Estimates, from a fitted model

# ML-estimated fundamental band gap [electronvolts]; ML-estimated volume modulus [gigapascals]; ML-estimated rigidity modulus [gigapascals]; ML-estimated volume per atom [Å³]
cesium tin telluride (Cs6Sn2Te7) | 1.68 12 5.9 48
Na0.2Li0.8F | 12.05 59 40.9 9.2
CsPbBr2Cl | 2.48 17 7.9 38
Cs2Hg3Te4 | 1.82 19 9.5 37
sodium tin gallium sulfide (NaSnGaS4) | 2.78 23 10.8 25
Cu0.8Sr0.2O | 0.99 74 39.0 12.9
tetragonal copper gallium indium selenide (CuGa0.83In0.17Se2) (I-42d, No. 122) | 1.53 65 27.9 22
orthorhombic ErSeBr0.29Cl0.71 (Pnma, No. 62) | 2.84 31 17.7 28